{"formula": "Ga5I6", "sg": "C2/m", "xc": "ML-r²SCAN+rVV10", "predicted band gap [eV]": 0.27}
{"formula": "Zn₅Sn₂", "sg": "R-3m, #166", "xc": "ML-r2SCAN", "predicted band gap [eV]": 0.00}
{"formula": "ZrTi₂Se₆", "sg": "C2/m, #12", "xc": "ML-r²SCAN+rVV10", "predicted band gap [eV]": 0.00}
{"formula": "GdCu₄Hg", "sg": "F-43m, #216", "xc": "ML-r2SCAN", "predicted band gap [eV]": 0.00}
{"formula": "In(SeO₄)(OH)", "sg": "C2/c, #15", "xc": "ML-r2SCAN", "predicted band gap [eV]": 3.26}
{"formula": "C14H14Cl2Zr", "sg": "C2/c", "xc": "ML-r²SCAN+rVV10", "predicted band gap [eV]": 2.95}
{"formula": "MnTc₂P₂NO₁₈", "sg": "I-4m2, #119", "xc": "ML-r2SCAN", "predicted band gap [eV]": 1.14}
{"formula": "Nb₃SbZr₃", "sg": "P-31m, #162", "xc": "ML-r²SCAN+rVV10", "predicted band gap [eV]": 0.00}
{"formula": "Sc₃GaN", "sg": "Pm-3m, #221", "xc": "ML-r2SCAN", "predicted band gap [eV]": 0.00}
{"formula": "ZrAl₂Si", "sg": "I4/mmm, #139", "xc": "ML-r2SCAN", "predicted band gap [eV]": 0.00}
{"formula": "Ba₁₅LaPb₃AuI₁₃", "sg": "I4/m, #87", "xc": "ML-r²SCAN+rVV10", "predicted band gap [eV]": 0.00}
{"formula": "Mg₆Ga₁₆Cu₃Ge₃Te₁₂", "sg": "P2/m, #10", "xc": "ML-r2SCAN", "predicted band gap [eV]": 0.00}
{"formula": "V₄Zn₂Ni₂PtW", "sg": "P-4m2, #115", "xc": "ML-r2SCAN", "predicted band gap [eV]": 0.00}
{"formula": "Ta₈VGa₂", "sg": "C2/m, #12", "xc": "ML-r2SCAN", "predicted band gap [eV]": 0.00}
{"formula": "V₃Pt", "sg": "Pm-3n, #223", "xc": "ML-r2SCAN", "predicted band gap [eV]": 0.00}
{"formula": "CaV2Ni4B2O12", "sg": "P-1", "xc": "ML-r²SCAN+U", "predicted band gap [eV]": 1.20}
{"formula": "LaPt2Zn2", "sg": "P4/mmm", "xc": "ML-r2SCAN", "predicted band gap [eV]": 0.00}
{"formula": "MgFe₄CoPt₆Rh", "sg": "R-3m, #166", "xc": "ML-r2SCAN", "predicted band gap [eV]": 0.00}
{"formula": "BaSr₂LaGa₂Ge₃", "sg": "Immm, #71", "xc": "ML-r2SCAN", "predicted band gap [eV]": 0.00}
{"formula": "TePdCuGa₂", "sg": "I-4m2, #119", "xc": "ML-r2SCAN", "predicted band gap [eV]": 0.00}
{"formula": "In₂₀AgGe₃AsPt₃", "sg": "P4/mmm, #123", "xc": "ML-r2SCAN", "predicted band gap [eV]": 0.00}
{"formula": "Nb₃TcSi₈", "sg": "C222, #21", "xc": "ML-r2SCAN", "predicted band gap [eV]": 0.00}
{"formula": "ScNbSn", "sg": "P4/nmm", "xc": "ML-r2SCAN", "predicted band gap [eV]": 0.00}
{"formula": "ZnBe3MoN4", "sg": "R3m", "xc": "ML-r2SCAN", "predicted band gap [eV]": 1.29}
{"formula": "Ca6SrBi3F8", "sg": "P4mm", "xc": "ML-r²SCAN+rVV10", "predicted band gap [eV]": 0.00}
{"formula": "Sb₂Se₂S", "sg": "P2₁/m, #11", "xc": "ML-r²SCAN+rVV10", "predicted band gap [eV]": 0.78}
{"formula": "MgSi₃C₂N₂", "sg": "Pmn2₁, #31", "xc": "ML-r2SCAN", "predicted band gap [eV]": 3.04}
{"formula": "Ti₃ZnTa₂", "sg": "Cmmm, #65", "xc": "ML-r2SCAN", "predicted band gap [eV]": 0.00}
{"formula": "VPt₁₂Sn₃", "sg": "P4/mmm, #123", "xc": "ML-r2SCAN", "predicted band gap [eV]": 0.00}
{"formula": "Ca₂MgNi₇P₁₅", "sg": "Cm, #8", "xc": "ML-r2SCAN", "predicted band gap [eV]": 0.00}
{"formula": "V14Cr4Si8Sn", "sg": "Pmmm", "xc": "ML-r2SCAN", "predicted band gap [eV]": 0.00}
{"formula": "LiPd₂O(AsO₄)₂", "sg": "I-4m2, #119", "xc": "ML-r²SCAN+U", "predicted band gap [eV]": 0.00}